Compound, Symmetry, Functional, Remark, Highest Γ-point phonon frequency [1/cm]
MnNbO4, P21, ML-r2SCAN+U, without LO-TO splitting, 827
C4H7N3O2, P21/c, ML-r²SCAN, without LO-TO splitting, 3381
MgCa2CdS4, I-42m, ML-r2SCAN+rVV10, without LO-TO splitting, 351
Al3Na4C3O12I, #218, ML-r²SCAN, without LO-TO splitting, 1473
Sc2Sr5N4, #64, ML-r²SCAN, without LO-TO splitting, 577
Zn2GeO3, #2, ML-r²SCAN, without LO-TO splitting, 730
BiMgNa, #61, ML-r2SCAN+rVV10, without LO-TO splitting, 256
Co3Ce2Ba4Si9, #115, ML-r²SCAN, without LO-TO splitting, 395
Ba4In2Te2Se5, Pnma, ML-r2SCAN+rVV10, without LO-TO splitting, 227
NH4BAsO4F, #9, ML-r2SCAN+rVV10, without LO-TO splitting, 3476
AuLuPbS3, #63, ML-r2SCAN+rVV10, without LO-TO splitting, 338
Sn3O3N2, #36, ML-r²SCAN, without LO-TO splitting, 829